Estimated by a model fitted to DFT

| formula | space group | system | theory | binding energy (positive = bound) for neutral pair from neutral constituents [eV] |
|---|---|---|---|---|
| wurtzite GaN | P63mc | Ca on Ga's site next to interstitial N | ML-HSE06 | 2.41 |